According to ML-r2SCAN+rVV10 with HSE06 band edges, interstitial Cl in Cd2BrCl3 (R-3m) (remark: further charges may be stable) has a (0/-) acceptor level above the valence band of 2.17 eV.
At the ML-r2SCAN+U+rVV10 level, CsTl₂CeCl₆ (P1̄) shows an E_f of -2.00 eV/atom.
At the ML-PBEsol level, Y₈Ni₂S (Cm) shows a rigidity modulus of 22.8 GPa.
According to ML-r²SCAN, amorphous Ga71Sr18Mg11 oxide (remark: a learned potential made the glass) has a predicted electronic band gap taking tail states into account of 3.32 eV.
According to ML-r2SCAN+rVV10, KAs (010) (P2₁2₁2₁)/RuSb₂ (010) (Pnnm) (remark: this method failed a lab check) has a W_sep of 0.58 J/m^2.
At the ML-r²SCAN level, a (011)-oriented InGa₄Sb₅ surface (Imm2) shows a surface energy per unit area of 0.58 J/m^2.
At the ML-r²SCAN level, a (311)-oriented Y₂NiRh surface (Fm3̄m) shows a surface energy per unit area of 1.37 J/m^2.
According to ML-r²SCAN, AlPdPt₂ (P4/mmm) has a rigidity modulus of 84 GPa.
According to ML-HSE06 + SOC, Zn0.375Cd0.625Se/InP on InP(110) (remark: this method failed a lab check) has a conduction band lineup (InP measured from Zn₀.₃₇₅Cd₀.₆₂₅Se) of 0.13 eV.
According to ML-r2SCAN+rVV10 on a learned potential's paths, tin interstitial migration in SnGeS₂ (R3m) (ion charge: 2, path: the easiest) has an activation barrier for hopping of 0.32 eV.
At the ML-r2SCAN+rVV10 level, amorphous lutetium lanthanum oxide (Lu₀.₈La₀.₂O₁.₅) (remark: a learned potential made the glass) shows an elastic modulus (E) of 107 GPa.
At the ML-r2SCAN+rVV10 level, Na₂CeSnCl₈ (P1̄) shows a hole eff. mass of 2.70 m_e.
At the ML-r²SCAN level, CoSi₆₄ (R3̄m) shows a static dielectric constant ε0 of 12.9.
At the ML-r²SCAN level, LiGeSeS (C2/m) (temperature: 300) shows a Tr(κL)/3 of the isotopically pure material at 300 K (BTE, r2SCAN functional) of 2.50 W/mK.
At the ML-r2SCAN+U level, Nb₆CoBiP₁₂O₄₈ (P2₁/m) shows a CBM effective mass of 17.6 m_e.
According to ML-r²SCAN, Ba₂Sb₃Al₄Sn (P4̄m2) has a bulk modulus B of 47.5 GPa.
According to ML-r²SCAN, a (130)-oriented Cd₅OS₄ surface (I4) has an E_vac − E_VBM of 5.73 eV.
At the ML-r2SCAN+rVV10 with HSE06 band edges level, TiIr₃ (100) (Pm3̄m) deposited on ZnSe (100) (F4̄3m), coincidence cell 2 (remark: this method failed a lab check) shows an n-type barrier height of 1.57 eV.
At the ML-r2SCAN+rVV10 level, Y₄Mg₃Tl₆Sn₃Ge₉ (P3m1) shows a bulk modulus B of 52 GPa.
According to ML-r²SCAN, TaNi₆Dy (P1) has an ωp of 2.50 eV.
At the ML-r2SCAN with HSE06's shift level, a-TiAlTaOx (Ti:Al:Ta = 46:45:9) (remark: a learned potential made the glass; this method failed a lab check) shows a predicted Tauc-plot optical bandgap of 4.21 eV.
At the ML-r²SCAN level, ZrIn₃SnBi₃W₈N₂₄ (Cc) shows a static dielectric constant ε0 of 28.8.
According to ML-r2SCAN with HSE06 band edges, LaSe/BAs (001) (remark: this method failed a lab check) has an n-type barrier height of 1.62 eV.
According to ML-r2SCAN+rVV10 with HSE06 band edges, MgB₄ (100) (Pnma)/Ba₃V₂O₈ (0001) (R3̄m) has a valence band lineup (MgB₄ measured from Ba₃V₂O₈) of 4.82 eV.
According to ML-r²SCAN, the (10-11) surface of NbP (P-62m) has a work function φ of 4.26 eV.
According to ML-r²SCAN, a (101)-oriented Nb₄CoRh₅ surface (P1̄) has a work function φ of 4.29 eV.
According to ML-r²SCAN, a (100)-oriented TlAgF₂ surface (Pnma) has an E_vac − E_VBM of 5.18 eV.
At the ML-r²SCAN level, a (001)-oriented KTlSn surface (P4/nmm) shows a surface energy per unit area of 0.18 J/m^2.
At the ML-r2SCAN+rVV10 with HSE06 band edges level, antisite oxygen on the bromine sublattice (OBr) in TeOBr₄ (I4) (remark: further charges may be stable) shows a (0/-) acceptor level above the valence band of 0.89 eV.
According to ML-RPBE, a (112)-oriented Rh₂Ag₂Zn surface (Immm) has an adsorption energy of CO calculated with the RPBE functional of -1.82 eV.
At the ML-r²SCAN level, BaCl2·2H2O (C2/c) shows a CBM effective mass of 0.42 m_e.
At the ML-r²SCAN level, PbZr2TiO8 (I-42m) shows an E_f of -2.88 eV/atom.